Compound  Symmetry  Theory  Integrated intensity of the strongest infrared absorption band [km/mol]
KNa<sub>2</sub>ZrAgS<sub>3</sub>O<sub>5</sub>  P2<sub>1</sub>, monoclinic  ML-r²SCAN  1297
SrMgMoPbO<sub>6</sub>  P2<sub>1</sub>2<sub>1</sub>2, orthorhombic  ML-r²SCAN  1188
SrAl<sub>2</sub>Te<sub>3</sub>S  P2/c, monoclinic  ML-r²SCAN  499
CaCd<sub>5</sub>O<sub>6</sub>  C2/m, monoclinic  ML-r²SCAN  2181
NaTa<sub>3</sub>O<sub>8</sub>  P2/c, monoclinic  ML-r²SCAN  2164
Yb(BH4)2  Fddd  ML-r2SCAN and HSE06  736
La<sub>2</sub>SiO<sub>4</sub>(CN<sub>2</sub>)  P-1, triclinic  ML-r²SCAN  2583
Sr<sub>7</sub>Ca<sub>7</sub>Nb<sub>2</sub>Si<sub>4</sub>N<sub>18</sub>  P2/c, monoclinic  ML-r²SCAN  3945
Mn<sub>2</sub>Co<sub>2</sub>SiSnO<sub>8</sub>  C2/c, monoclinic  ML-r2SCAN+U and HSE06  1154
Y<sub>3</sub>NiInS<sub>7</sub>  P6<sub>3</sub>, hexagonal  ML-r2SCAN and HSE06  1054
Ra<sub>2</sub>PbTiO<sub>6</sub>  P6<sub>3</sub>/mmc, hexagonal  ML-r2SCAN+U and HSE06  3889
Ga<sub>2</sub>CrMoO<sub>6</sub>  C2/c, monoclinic  ML-r2SCAN+U and HSE06  1257
GaCr(PO<sub>4</sub>)<sub>2</sub>  P2<sub>1</sub>/m, monoclinic  ML-r2SCAN+U and HSE06  1851
LiMgP  P4/nmm, tetragonal  ML-r²SCAN  744
gallium(III) sulfide (Ga<sub>2</sub>S<sub>3</sub>)  C2/m, monoclinic  ML-r2SCAN+rVV10 and r2SCAN  418
BaBiO(VO<sub>4</sub>)  P-1, triclinic  ML-r²SCAN  1834